Machine-learning estimates, not calculations

cubic zinc sulfide (F-43m, cubic), N–vacancy pair moving on the S sublattice, zinc-blende, +1 charge state
functional: ML-HSE06
migration barrier: 2.07 eV

monoclinic hafnium oxide (P21/c, monoclinic), Ag-C pair (AgHf–CHf)
functional: ML-HSE06
remark: shallow levels aren't counted
E(2+/+) - E_VBM: 0.37 eV